Estimated by a model fitted to DFT

CdTe, -2 state of Si on the Cd site paired with a Cd vacancy, zinc-blende by ML-estimated r2SCAN -> rate-limiting migration barrier 1.71 eV
bixbyite Y2O3, As on interstitial sites with charge +1 by estimated HSE06 -> migration barrier 1.25 eV
quartz-type GeO2, B_int(+3) by ML-estimated r2SCAN -> migration barrier 0.87 eV
zinc-blende ZnS, W_int, q = +1 by ML-estimated HSE06 -> long-range migration barrier 1.1 eV
ZrSiO4, mobile interstitial Pt in charge state 0, zircon-type by estimated r2SCAN -> migration barrier 0.6 eV
Al2O3 in C2/m, interstitial Co diffusion, θ-phase, charge +3 by ML-r2SCAN -> long-range migration barrier 1.37 eV
BN, Nb_int^0, hexagonal by ML-predicted r2SCAN -> migration barrier 0.47 eV
Ga2O3 in C2/m, N_int in the -1 charge state, β-phase by surrogate r2SCAN -> migration enthalpy 1.3 eV